Estimated by a model fitted to DFT

{"formula": "P63/mmc Hf(10-11) on Cmce CoGe2(110)", "xc": "ML-estimated r²SCAN+rVV10", "interface separation energy [J/m^2]": 4.3}
{"formula": "cubic YMg(100) on top of monoclinic CoGe(110)", "xc": "ML-estimated r²SCAN+rVV10", "interface separation energy [J/m^2]": 3.2}
{"formula": "hexagonal NbSe2(0001) on top of tetragonal Hf2Ge(211)", "xc": "ML-estimated r²SCAN+rVV10", "interface separation energy [J/m^2]": 1.7}
{"formula": "antifluorite Na2O(111) on top of antifluorite Na2Te(111)", "xc": "ML-estimated r²SCAN+rVV10", "interface separation energy [J/m^2]": 0.3}
{"formula": "orthorhombic Si2N2O(100) on top of rhombohedral ZnPtF6(01-12)", "xc": "ML-estimated r²SCAN+rVV10", "interface separation energy [J/m^2]": 2.5}
{"formula": "hexagonal Pr(0001) on top of cubic ZrIr3(111)", "xc": "ML-estimated r²SCAN+rVV10", "interface separation energy [J/m^2]": 3.5}
{"formula": "hexagonal AuSn(10-10) on top of rhombohedral AgScO2(0001)", "xc": "ML-estimated r²SCAN+rVV10", "remark": "this method failed a lab check: work of separation", "interface separation energy [J/m^2]": 2.2}
{"formula": "orthorhombic Ir2Si(100) on top of orthorhombic ScGe2(001)", "xc": "ML-estimated r²SCAN+rVV10", "interface separation energy [J/m^2]": 4.3}
{"formula": "P63/mmc Ta2AlC(0001) on Fm-3m CoSi2(110)", "xc": "ML-estimated r²SCAN+rVV10", "interface separation energy [J/m^2]": 5}
{"formula": "P6/mmm SrPd5(10-10) on I41/a BaMoO4(001)", "xc": "ML-estimated r²SCAN+rVV10", "remark": "this method failed a lab check: work of separation", "interface separation energy [J/m^2]": 0.9}
{"formula": "orthorhombic CrB(010) on top of antiperovskite Sr3BiN(100)", "xc": "ML-estimated r²SCAN+rVV10", "remark": "this method failed a lab check: work of separation", "interface separation energy [J/m^2]": 1.6}
{"formula": "Fm-3m CoSi2(110) on P-4m2 InGaSb2(112) [zincblende (110)]", "xc": "ML-estimated r²SCAN+rVV10", "remark": "this method failed a lab check: work of separation", "interface separation energy [J/m^2]": 1.5}